# Predictions of a model fitted to DFT for materials that may not exist

## TiO2(110) (brookite structure)/Zn(0001) interface
ML-r²SCAN+rVV10 results
remark: this method failed a lab check
work of separation: 0.6 J/m^2

## Cd(0001) on KCl(110) (rock salt structure)
ML-r²SCAN+rVV10 results
remark: this method failed a lab check
work of separation: 0.3 J/m^2

## LiF(001) (rock salt type)/Fe(110) interface
ML-r²SCAN+rVV10 results
remark: this method failed a lab check
work of separation: 0.4 J/m^2

## Ta2C(0001) (anti-CdI2 type)/CuZn(110) interface
ML-r²SCAN+rVV10 results
remark: this method failed a lab check
work of separation: 4.2 J/m^2

## Be(0001) on Pt2Si(112) (ThH2 structure)
ML-r²SCAN+rVV10 results
remark: this method failed a lab check
work of separation: 3.1 J/m^2

## Al3Sc(111) on Ti-ended Ti2SC(0001) (211 MAX structure)
ML-r²SCAN+rVV10 results
remark: this method failed a lab check
work of separation: 3.5 J/m^2

## BaF2(110) (fluorite type)/Mg(0001) interface
ML-r²SCAN+rVV10 results
remark: this method failed a lab check
work of separation: 0.4 J/m^2

## LiF(001) (rock salt type)/Cd(0001) interface
ML-r²SCAN+rVV10 results
remark: this method failed a lab check
work of separation: 0.3 J/m^2

## TiO2-terminated SrTiO3(001) (cubic perovskite type)/Os(0001) interface
ML-r²SCAN+rVV10 results
remark: this method failed a lab check
work of separation: 1.8 J/m^2

## Ta2C(0001) (anti-CdI2 type)/Ti(0001) interface
ML-r²SCAN+rVV10 results
remark: this method failed a lab check
work of separation: 5.1 J/m^2

## HfGeO4(001) (scheelite type)/Sn(100) interface
ML-r²SCAN+rVV10 results
remark: this method failed a lab check
work of separation: 0.4 J/m^2

## Sr-terminated SrZrO3(010) (orthorhombic perovskite type)/Ca(001) interface
ML-r²SCAN+rVV10 results
remark: this method failed a lab check
work of separation: 1.0 J/m^2

## HfN(001) (rock salt type)/Mg(0001) interface
ML-r²SCAN+rVV10 results
remark: this method failed a lab check
work of separation: 1.5 J/m^2

## CaTiO3(001) (orthorhombic perovskite type)/Re(0001) interface
ML-r²SCAN+rVV10 results
remark: this method failed a lab check
work of separation: 1.5 J/m^2

## RhSi(001) (FeSi type)/Pb(111) interface
ML-r²SCAN+rVV10 results
remark: this method failed a lab check
work of separation: 1.4 J/m^2

## Au(001) on GeO2(0001) (quartz structure)
ML-r²SCAN+rVV10 results
remark: this method failed a lab check
work of separation: 0.4 J/m^2

## Na(110) on MoSi2(001) (molybdenum disilicide structure)
ML-r²SCAN+rVV10 results
remark: this method failed a lab check
work of separation: 1.4 J/m^2

## Tl(0001) on ThO2(110) (fluorite structure)
ML-r²SCAN+rVV10 results
remark: this method failed a lab check
work of separation: 0.7 J/m^2

## Sr-terminated SrHfO3(101) (orthorhombic perovskite type)/CuZn(110) interface
ML-r²SCAN+rVV10 results
remark: this method failed a lab check
work of separation: 1.1 J/m^2

## Si-terminated La2SiO5(010) (X1 oxyorthosilicate type)/Cr(110) interface
ML-r²SCAN+rVV10 results
remark: this method failed a lab check
work of separation: 1.4 J/m^2

## W(110) on LiGaO2(010) (β-NaFeO2 structure)
ML-r²SCAN+rVV10 results
remark: this method failed a lab check
work of separation: 2.2 J/m^2

## NaTaO3(010) (orthorhombic perovskite type)/K(110) interface
ML-r²SCAN+rVV10 results
remark: this method failed a lab check
work of separation: 0.5 J/m^2

## Ir(001) on YPO4(100) (zircon structure)
ML-r²SCAN+rVV10 results
remark: this method failed a lab check
work of separation: 1.0 J/m^2

## V-terminated V3Si(111) (A15 type)/CuAu(101) interface
ML-r²SCAN+rVV10 results
remark: this method failed a lab check
work of separation: 3.3 J/m^2